Crystal & Symmetry & Functional & Phonon free energy at 100 K [meV/atom] \\
\hline
TiAl3Cr3Te3Se8 & R3m & ML-r²SCAN & 29.1 \\
Cr3Rh & Pm-3n & ML-r²SCAN & 32.9 \\
SrLi2ZrS4 & No. 20 & ML-r²SCAN & 37.4 \\
Mg16HfSi7O32 & No. 215 & ML-r²SCAN & 84.2 \\